Estimated by a model fitted to DFT

{"compound": "tetragonal Ca3BN3(110) on rhombohedral Sb2Te2Se(0001)", "method": "estimated r²SCAN+rVV10", "work of separation [J/m²]": 0.47}